crystal, symmetry, case, theory, ionization potential [eV]
Cd2Ge2As3P, C2, "(100) surface, from the bulk band edges", ML-DFT-HSE06, 5.30
cesium lead chloride (CsPbCl3), P2_1/c, "(011) surface plane, from the bulk band edges", ML-DFT-HSE06, 6.19
titanium vanadium oxide (Ti3V2O11), C2, "(101) surface plane, from the bulk band edges", ML-DFT-HSE06, 8.51
Al4SbAs3, P-43m, "(210) surface, from the bulk band edges", ML-r2SCAN+rVV10, 5.35